Ti6CuPt2 (P-4); ML-r2SCAN meta-GGA; phonon-limited resistivity at 300 K: 81 μΩ cm
LuNbS₄ (No. 15), vacancy-mediated Lu self-diffusion, ion charge: 3, path: the easiest; ML-HSE06 on a learned potential's paths; migration barrier: 1.6 eV
tetragonal Cd<sub>9</sub>Te<sub>7</sub>Se<sub>2</sub> (P-4m2); ML-r2SCAN+rVV10; shear modulus: 14 GPa
trigonal SrZnMnF<sub>6</sub> (strontium zinc manganese fluoride) (P312); ML-r2SCAN+U; predicted band gap: 3.7 eV
Y<sub>2</sub>C/AlN(0001); ML-r2SCAN with HSE06 band edges (remark: this method failed a lab check); electron barrier: 2.6 eV
monoclinic Lu<sub>4</sub>Cd<sub>3</sub>HgI<sub>4</sub>O<sub>24</sub> (Cm); ML-r2SCAN+rVV10; predicted band gap: 1.6 eV
tetragonal La<sub>10</sub>Zr<sub>6</sub>Ga<sub>2</sub>Ag<sub>3</sub>Rh<sub>2</sub> (P4/mmm); ML-r2SCAN meta-GGA; predicted band gap: 0.0 eV
rhombohedral Ba<sub>2</sub>TaSbO<sub>6</sub> (R3); ML-r2SCAN meta-GGA; mean electron mass: 1.2 m_e
In4(P2O7)3 (C2); ML-r2SCAN meta-GGA; energy of formation: -2.3 eV/atom
Ni/Si(110); ML-r2SCAN with HSE06 band edges (remark: this method failed a lab check); electron barrier: 0.5 eV
Hf<sub>3</sub>Ni on amorphous HfO<sub>2</sub>; ML-r2SCAN meta-GGA (remark: a learned potential made the glass); unrelaxed work of separation: 3.8 J/m²
tetragonal Mn<sub>5</sub>Al<sub>2</sub>Si (manganese aluminum silicide) (I4/mmm), (101) slab; an ML model of the study of adsorption in HSE06+D4 (starting from r2SCAN's structures); adsorption energy of H by HSE06+D4: -0.9 eV